# Output of a DFT surrogate for materials that may not exist (not first-principles results)

Calculations on ordered Sr2Al1.5Ga1.5Ag2 [Cmcm] with ML-DFT-r2SCAN yield an unscreened plasma frequency of 2.57 eV.
Calculations on 1L-SnS2/In (001) with ML-r²SCAN+rVV10 with HSE06 band edges (remark: this method failed a lab check) yield an E_c − E_F at the interface of 0.20 eV.
Calculations on the Ga0.875In0.125As/Ga0.5In0.5As interface, pseudomorphic on Al0.0625Ga0.9375As0.4375P0.5625(001) with ML-HSE06 + spin-orbit coupling (remark: this method failed a lab check) yield a band offset CBM(In0.5Ga0.5As) − CBM(In0.125Ga0.875As) of -0.24 eV.
Calculations on W4SnBa11O25 [P1] with ML-DFT-r2SCAN yield a mean κ_lat at 300 K with no phonon–isotope scattering (r2SCAN phonon BTE) of 0.97 W m⁻¹ K⁻¹.
With ML-r²SCAN+rVV10, we obtain for P63/mmc Mo2GaC(10-10) on I-42d CuInSe2(101) (remark: this method failed a lab check) a work of separation per unit area of 1.06 J/m2.
Calculations on amorphous tantalum-boron-nitrogen (31 at.% Ta, 37 at.% B and 32 at.% N, ρ = 2.682 g/cm³) with ML-r²SCAN+rVV10 (remark: a learned potential made the glass) yield an energy of formation from the elements of -0.64 eV atom⁻¹.
With ML-DFT-HSE06, we obtain for interstitial H in GeTe2O6 [P2_1/c] (remark: further charges may be stable) a (+/0) donor level above the valence band of 3.71 eV.
Calculations on Ti2FeNiSb2 [R3m] with ML-DFT-r2SCAN yield an ε_s of 32.8.
With ML-DFT-r2SCAN, we obtain for amorphous SiO2/HfO2 with an oxide layer of 50% Mo and 50% V (remark: a learned potential made the glass; this method failed a lab check; the HfO2 is largely crystalline) a V_th shift of -0.246 V.
With ML-DFT-r2SCAN, we obtain for Rb3PF6I2 [C2/m] a hole mass of 2.55 m0.
With ML-DFT-r2SCAN, we obtain for Ni2Sc3Si4 [C2/m] an unscreened plasma frequency of 3.07 eV.
Calculations on CoGa10Mg3Y7Ge (201) [C2/m] with ML-DFT-r2SCAN yield a work function φ of 3.58 eV.
Calculations on a-Si35.9La6.3O11N46.8 with ML-DFT-r2SCAN (remark: a learned potential made the glass) yield a static k value of 11.2.
With ML-r²SCAN with HSE06 band edges, we obtain for a Ge monovacancy in ordered Ge0.9Si0.1 [R3m] (remark: further charges may be stable) a (0/-) acceptor level above the valence band of 0.21 eV.
With ML-DFT-r2SCAN, we obtain for ZnGa2SiP4 [I-42m] (remark: without LO-TO splitting) an ω_max(Γ) of 476 1/cm.
Calculations on Ir (111) on a β-silicon nitride-structured Si3N4 (10−10) substrate with ML-r²SCAN+rVV10 with HSE06 band edges yield an E_c − E_F at the interface of 3.98 eV.
With ML-r²SCAN+rVV10 with HSE06 band edges, we obtain for Ir(001) on NaF(110) (rock salt structure) an E_c − E_F at the interface of 3.98 eV.
Calculations on amorphous silicon-arsenic-sulfur (9 at.% Si, 27 at.% As and 64 at.% S) with ML-r²SCAN+rVV10 (remark: a learned potential made the glass) yield a Young's modulus (Y) of 12.6 GPa.
Calculations on the (001) surface of LaYSbP [P1] with ML-r²SCAN+rVV10 yield a γ_surf of 0.83 J/m2.
Calculations on NbHf15O32 [I222] with ML-DFT-HSE06 yield a predicted band gap of 2.33 eV.
With ML-DFT-r2SCAN, we obtain for InRh6As4 [P-6m2] a predicted band gap of 0.00 eV.
With ML-r²SCAN with hybrid band edges, we obtain for amorphous Pr0.7Mg0.3O1.65 on 4H-SiC (remark: a learned potential made the glass; this method failed a lab check; 4f levels left out) a conduction band offset (CBO, barrier for electrons) of 0.14 eV.
Calculations on MoMn3Pu2Ba2O14 [P2_1] with ML-r²SCAN+U yield a conduction-band effective mass of 3.6 m0.
Calculations on ordered Rb2Ge0.5Si0.5Se3 [Cm] with ML-DFT-r2SCAN yield a r2SCAN-calculated ε_inf of 3.83.
With ML-r²SCAN+rVV10 with HSE06 band edges, we obtain for Im-3m Ta(110) on P42/mnm MgSb2O6(100) (remark: this method failed a lab check) an E_c − E_F at the interface of -0.40 eV.
Calculations on CuBe3 [Pmmm] with ML-DFT-r2SCAN yield an orientation-averaged linear expansion coefficient α(300 K) of 11.6 ppm/°C.
With ML-r²SCAN with hybrid band edges, we obtain for amorphous Zn0.7Y0.3O1.15 on 4H-SiC (remark: a learned potential made the glass; this method failed a lab check) a conduction band offset (CBO, barrier for electrons) of -1.35 eV.
Calculations on GaCa2LiGe2 (101) [Pnma] with ML-DFT-r2SCAN yield a work function φ of 2.92 eV.
With ML-DD-RSH-CAM, we obtain for a Sb monovacancy in Mg5Li3GeSb3 [R3m] (remark: further charges may be stable) a (+/0) donor level above the valence band of 1.18 eV.
Calculations on 1L-SnS2/Ni (100) with ML-r²SCAN+rVV10 yield a work of adhesion W_adh for rigid separation of 5.74 J/m2.
With ML-r²SCAN with HSE06 band edges, we obtain for Ti on Nb's site in Nb2O5 [C2/m] (in the growth that favours it most) (remark: further charges may be stable) a formation energy (E_F = E_g/2) of 0.39 eV.
Calculations on the Pnma CaSc2O4 (100)/Pm-3m Ca3PN (110) heterojunction with ML-r²SCAN+rVV10 with HSE06 band edges yield a band offset VBM(CaSc2O4) − VBM(Ca3PN) of -3.48 eV.